# Properties predicted by machine learning for materials that may not exist

ML-DFT-r2SCAN run on a-Si₀.₆Ti₀.₃₁Mg₀.₀₉O₁.₉₁ (remark: a learned potential made the glass) finished: predicted gap with tail states = 3.15 eV
ML-r²SCAN+D3 run on a-Te₀.₄₃Si₀.₃₃In₀.₁₃Sb₀.₁₁ (remark: a learned potential made the glass) finished: predicted gap without tail states = 1.17 eV
ML-DFT-HSE06 run on amorphous Sr44S28Y28 oxynitride with 34% N (remark: a learned potential made the glass) finished: predicted gap with tail states = 3.37 eV
ML-DFT-HSE06 run on a-S₀.₈₈Ga₀.₀₈Ge₀.₀₄ (remark: a learned potential made the glass) finished: predicted gap without tail states = 2.72 eV